# Approximate values from a learned model (not calculations)

With ML-r2SCAN, we obtain for Hf3Cu2Sn in P4/nmm a resistivity times mean free path along best axis of 13.4 ×10⁻¹⁶ Ω m².

With ML-r2SCAN, we obtain for monoclinic MoN6Ti5 in C2/m, no. 12 a resistivity times mean free path along best axis of 8.4 ×10⁻¹⁶ Ω m².